Compound; Space group; Case; Method; Work function [eV]
Al2Zn6Fe12SiGe3; I-4m2; (116) surface; ML-DFT-r2SCAN; 4.5
SrLi4As3(113) surface; P4/mmm; -; ML-DFT-r2SCAN; 3.5
InPtZn(131) surface; Cmcm; -; ML-DFT-r2SCAN; 4.4
Hf8Mg4Zr4Cr2N13(100) surface; Cm; -; ML-DFT-r2SCAN; 3.1